Machine-learning estimates (not first-principles results)

film of tetragonal InPS₄(100) on cubic ZrO₂(110) by ML-r2SCAN+rVV10 with HSE06 band edges -> valence band lineup (InPS₄ measured from ZrO₂) -0.34 eV
hexagonal SrAs (P6̄2m), P replacing As, in the growth that favours it most by ML-r2SCAN+rVV10 with HSE06 band edges (remark: further charges may be stable) -> defect formation energy at mid-gap 0.06 eV
V(110)/CaZrO₃(001) (orthorhombic perovskite type) stack by ML-r2SCAN+rVV10 with HSE06 band edges -> n-type barrier height 0.91 eV
monoclinic LiSnBr₃(001) surface (P2₁/m) by ML-r2SCAN+rVV10 -> surface formation energy 0.14 J/m^2
Cd(0001)/YAlO₃(001) (orthorhombic perovskite type) stack by ML-r2SCAN+rVV10 with HSE06 band edges -> n-type barrier height 3.31 eV
glassy zirconium boron aluminum oxynitride (B/(Zr+B+Al) = 0.21, Al/(Zr+B+Al) = 0.14, N/(N+O) = 0.2) by ML-r2SCAN+rVV10 (remark: a learned potential made the glass) -> mass density 4.73 g/cm^3
tetragonal Rb₄Mn₃HfO₂F₁₀ (P4/mmm) by ML-PBEsol+U (remark: without LO-TO splitting) -> highest optical phonon frequency at Γ 626 cm-1
monoclinic Ag₂Hg₂GeO₅ (P2₁) by ML-r2SCAN+rVV10 -> hole effective mass m_p* 2.92 m0
cubic Sc₂Zn₃ (P4₁32) by ML-DFT-r2SCAN -> direction-averaged coefficient of linear thermal expansion (CLTE) at 300 K 14.6 10⁻⁶/K
Re(0001)/BiOCl(001) (matlockite type) stack by ML-r2SCAN+rVV10 with HSE06 band edges -> n-type barrier height -0.06 eV
rhombohedral FrSr₂IO₆ (R3), at 300 K by ML-DFT-r2SCAN -> isotopically pure lattice thermal conductivity 1.63 W m-1 K-1
melt-quenched amorphous Ni₀.₄₃Cu₀.₃Zr₀.₁₆P₀.₁₁ by ML-DFT-r2SCAN (remark: a learned potential made the glass; the modulus is about 15% above a fully relaxed glass's) -> Young's modulus (Y) 112 GPa
monoclinic SrAsO₃ (Cm), vacancy-mediated O self-diffusion, ion charge: -2, path: the easiest by ML-r2SCAN on a learned potential's paths -> activation barrier for hopping 0.52 eV
trigonal MoB₂S₄ (P3̄m1), Mo on the B site by ML-DFT-HSE06 (remark: further charges may be stable) -> (0/-) thermodynamic transition level above the valence band edge 1.48 eV
orthorhombic TbTi₁₃N₁₆ (Pnma) by ML-DFT-r2SCAN (remark: 4f levels left out) -> estimated band gap 0.00 eV
monoclinic ScBO₃ (C2/m) by ML-DFT-r2SCAN (remark: without LO-TO splitting) -> highest optical phonon frequency at Γ 1212 cm-1
tetragonal FeF₂(101) on cubic AlAs(100) by ML-r2SCAN+rVV10 (remark: this method failed a lab check) -> ideal work of separation 1.43 J/m^2
triclinic ordered Mg₀.₇₅Zn₀.₂₅Te (P1) by ML-r2SCAN+rVV10 -> hole effective mass m_p* 0.89 m0
trigonal Mg₂AsO₂(011̄1) surface (P3̄m1) by ML-DFT-r2SCAN -> vacuum work function 3.74 eV
triclinic In₃Bi₂PbO₆F₅ (P1̄) by ML-DFT-HSE06 -> estimated band gap 3.80 eV
CuGaSeS (I212121), Mg on Cu's site by ML-DFT-HSE06 (remark: further charges may be stable) -> (+/0) thermodynamic transition level above the valence band edge 1.73 eV
ZrTe₂/MoS₂ monolayer contact by ML-r2SCAN+rVV10 with HSE06 band edges (remark: this method failed a lab check) -> n-type barrier height 0.82 eV
Ca6La12Te10Se5N3 (P4/mmm) by ML-r2SCAN, from the Fermi surface -> average unscreened plasma frequency 2.40 eV
α-BiNbO₄(010) covered by hexagonal WN(0001) by ML-r2SCAN+rVV10 with HSE06 band edges (remark: this method failed a lab check) -> n-type barrier height 1.70 eV